Crystal; Space group; Case; Method; Remark; Result
hexagonal BiTa7O19; No. 188; Fe_Ta; ML-DD-RSH-CAM; further charges may be stable; (-/0) defect level above the top of the valence band 1.15 eV
MgB4 (100)/Li2Se (110) junction; -; -; ML-r2SCAN+rVV10; this method failed a lab check; W_sep 0.73 J/m²
MnRhGe4; P4/mmm; Rh and Mn on each other's sites, charge: 0; ML-DFT-r2SCAN; -; antisite pair formation energy (nearby sites) 0.10 eV
MgPdAu2; P4/mmm; -; ML-DFT-r2SCAN; -; ΔEf -0.52 eV per atom
amorphous Al54Si25B21 oxide; -; -; ML-r2SCAN with HSE06's shift; "a learned potential made the glass; this method failed a lab check"; predicted band gap energy by the Tauc method 6.40 eV
melt-quenched amorphous silicon yttrium lanthanum oxynitride (Si0.48Y0.4La0.12O1.331N0.273); -; -; an ML model of a learned potential; -; dens. 4.26 g cm⁻³
rhombohedral ordered ZnTe0.5S0.5(10-14) slab; No. 166; from the bulk band edges; ML-DFT-r2SCAN; -; valence band maximum below the vacuum level 4.85 eV
tetragonal Tb2Au2Sn; No. 127; -; ML-DFT-HSE06; 4f levels left out; predicted bandgap energy 0.00 eV
monoclinic La2Be2O5; No. 15; -; ML-DFT-r2SCAN; -; modulus of rigidity 82 GPa
amorphous Si47Zn46B7 oxide; -; -; ML-r2SCAN+rVV10; a learned potential made the glass; dens. 3.47 g cm⁻³
monoclinic SbPa2S6(001) slab; No. 12; -; ML-r2SCAN+rVV10; -; electron work function 5.04 eV
C2/m As2Te3(001) on I4/mmm Mn2Au(110); -; -; ML-r2SCAN+rVV10; this method failed a lab check; W_sep 1.44 J/m²
NbP (001)/CdAs2O6 (10-12) junction; -; -; ML-r2SCAN+rVV10; this method failed a lab check; W_sep 3.96 J/m²
tetragonal CsCdAs; No. 129; at 300 K; ML-r2SCAN+rVV10; -; lattice thermal conductivity κ_pure of isotopically pure material 1.50 W m⁻¹ K⁻¹
amorphous In63La37 oxide; -; -; ML-r2SCAN+rVV10; a learned potential made the glass; dens. 6.57 g cm⁻³
orthorhombic HgZn2Se2I2; No. 42; -; ML-r2SCAN+rVV10; -; electron effective mass 0.207 m₀
rhombohedral ZnLuAsS; No. 160; C_As; ML-r2SCAN with HSE06 band edges; further charges may be stable; (-/0) defect level above the top of the valence band 0.00 eV
hexagonal La2NSeF; No. 194; -; ML-DFT-HSE06; -; electronic contribution to the dielectric constant 5.60
ScPt in contact with ZnS (110); -; -; ML-DFT-r2SCAN; -; γ_int -0.30 J/m²
rhombohedral CdGa4P4S; No. 160; Si_Ga, in the growth that favours it most; ML-r2SCAN with HSE06 band edges; further charges may be stable; midgap formation energy 0.10 eV
Au3In in contact with Ge (110); -; -; ML-r2SCAN with HSE06 band edges; this method failed a lab check; φBn 0.70 eV
rhombohedral Ge12B6As2N; No. 166; at 300 K; ML-DFT-r2SCAN; -; lattice thermal conductivity κ_pure of isotopically pure material 37 W m⁻¹ K⁻¹
orthorhombic AgInS2; No. 33; Zn_In; an ML model of the study of a defect (r2SCAN, against HSE06's band edges); further charges may be stable; defect formation energy for a midgap Fermi level, minimized over the allowed atomic chemical potentials 0.51 eV
BaAg2MgV2O8; P-3; Si on V's site; ML-DD-RSH-CAM; further charges may be stable; (-/0) defect level above the top of the valence band 1.65 eV